| crystal | symmetry | theory | size of hydrostatic d [pC/N] |
|---|---|---|---|
| monoclinic GaB26As27 | C2, monoclinic | ML-r2SCAN+rVV10 and r2SCAN | 0.03 |
| tetragonal Be2Al6Se3S8 | I41md, tetragonal | ML-r2SCAN+rVV10 and r2SCAN | 0.63 |